Calculated results with some random noise added

Crystal; Symmetry; System; Theory; Remark; Result
rutile GeO₂; -; Clᵢ diffusion, singly negative; approximate r²SCAN; In r2SCAN a form with the displaced host atom further from the guest, or the host further rearranged, lies up to 0.3 eV below the lowest compact form; migration energy along [0 0 1] 0.38 eV
rock-salt ZrN; -; migration of the F_N–v_N pair; approximate r²SCAN; -; barrier to long-range migration in three dimensions 2.25 eV
TaC; Fm-3m; He migration by the interstitial mechanism, rock-salt; approximate r²SCAN; -; barrier to long-range migration in three dimensions 0.71 eV
orthorhombic YF₃; -; Cᵢ diffusion, doubly negative, unpaired electrons: 2; approximate r²SCAN; -; migration energy along [0 0 1] 1.07 eV